Estimates, from a fitted model

# ML-estimated zero-frequency dielectric constant; ML-estimated fusion temperature [K]
PrBiO3 is 33.0 1662
PbSn0.64Ti0.36O3 is 560 1478
R-3m KNdO2 is 13.9 2127
SiBr0.08I3.92 is 4.76 395
Ba10Ca3Ta6O28 is 32.1 2432
V2CuPdO7 is 8.7 1253
Cs3Mg2Sc3Cl16 is 6.7 953
Pnma SmYO3 is 22.3 2483
CsY4AlSi5O18 is 8.5 1899
Cd2NbO6Sc is 28.1 1933
NaSb4F13 is 10.4 595
Ba6Li8Si3Ir4O24 is 11.7 1464
Fe2.7645Mn0.0855O4 is 22.2 1719
LaNb3S9 is 31.7 1492
Nb4Ga2SnSe3S8 is 18.0 1346